Predictions of a model fitted to DFT for known or invented materials:

GaInCdSe$_{4}$ (I$\bar{4}$) / ML-r2SCAN+rVV10 / electron mass (along c): 0.185 m_e
HfY$_{2}$O$_{5}$ (C2/c) / ML-r2SCAN meta-GGA / electron mass (along c): 0.65 m_e
ZnTlNaF$_{6}$ (P$\bar{3}$1c) / ML-r2SCAN meta-GGA / electron mass (along c): 0.81 m_e
Nb$_{3}$AgO$_{8}$ (P$\bar{3}$m1) / ML-r2SCAN meta-GGA / electron mass (along c): 3.9 m_e
Na$_{2}$Po$_{2}$O$_{5}$ (Ima2) / ML-r2SCAN+rVV10 / electron mass (along c): 0.68 m_e
CsCdO$_{3}$C$_{3}$N$_{3}$ (P$\bar{1}$) / ML-r2SCAN meta-GGA / electron mass (along c): 1.28 m_e
BaPO$_{2}$As (Cmcm) / ML-r2SCAN+rVV10 / electron mass (along c): 0.44 m_e
Th$_{3}$SeICl$_{6}$ (P3m1) / ML-r2SCAN+rVV10 / electron mass (along c): 6.0 m_e
TaBa$_{2}$N$_{3}$ (Cmce) / ML-r2SCAN meta-GGA / electron mass (along c): 0.79 m_e
Ag$_{2}$SrF$_{8}$ (I422) / ML-r2SCAN meta-GGA / electron mass (along c): 3.4 m_e
TcPbO$_{4}$ (I4$_{1}$/a) / ML-r2SCAN meta-GGA / electron mass (along c): 2.75 m_e
Fr$_{3}$I$_{2}$H (P$\bar{3}$m1) / ML-r2SCAN+rVV10 / electron mass (along c): 0.43 m_e